ErAl2O4F (P4/mmm, No. 123), interstitial hydrogen | ML-DFT-HSE06 (remark: further charges may be stable; 4f levels left out) | transition level ε(+1/0) measured from the VBM: 4.31 eV